Neural-network predictions (not simulated directly)

When YPt2P (Pnma) is calculated with ML-r2SCAN, the incompressibility is 159 GPa.
We ran ML-r2SCAN with HSE06's shift on amorphous Si63K23P14 oxide (remark: a learned potential made the glass; this method failed a lab check) and found that its predicted optical band gap (Tauc) is 6.78 eV.
We ran ML-PBEsol on the (10-11) facet of hexagonal Zr2Ge (P6_222) and found that its γ_surf is 2.05 J/m2.
We ran ML-r2SCAN+rVV10 on the (110) facet of orthorhombic Bi3Sn3Ru2 (Pmmm) and found that its γ_surf is 0.71 J/m2.
We ran ML-r2SCAN+rVV10 on the interface between Pd(001) and Ti-terminated Ti2AlN(0001) (remark: this method failed a lab check) and found that its interface separation energy is 5.92 J/m2.
When Mo_{Zn} in wurtzite-derived MoZn3N4 is calculated with ML-HSE06 (remark: further charges may be stable), the E(+1/0) - E_VBM is 2.57 eV.
When a HfSi3 electrode on a-SiO2 is calculated with ML-r2SCAN (remark: a learned potential made the glass), the unrelaxed W_sep is 0.62 J/m2.
When the (112) facet of tetragonal PbCa2BaF8 (I4/mmm) is calculated with ML-r2SCAN, the VBM depth below vacuum is 7.12 eV.
When Si17La12.8Ti5.7O64.5 glass is calculated with an ML model of a learned potential, the mass density ρ_m is 4.14 g/cm³.
We ran ML-r2SCAN+rVV10, without spin-orbit coupling, over all directions on orthorhombic aluminium oxyhydroxide (Pnma) and found that its effective mass of electrons is 0.42 m_0.
We ran ML-r2SCAN on the (100) facet of orthorhombic Si2Hg6GeSe12 (Pma2) (from the bulk band edges) and found that its VBM depth below vacuum is 5.75 eV.
When YNb4Cu4B (Cmcm) is calculated with ML-r2SCAN, the predicted VBM–CBM gap is 0.00 eV.